Al$_{2}$Cu$_{2}$AsP (P$\bar{6}$m2)
functional: ML-r2SCAN
Debye temperature: 358 K

La$_{7}$Pt$_{3}$ (P6$_{3}$mc)
functional: ML-r2SCAN
Debye temperature: 137 K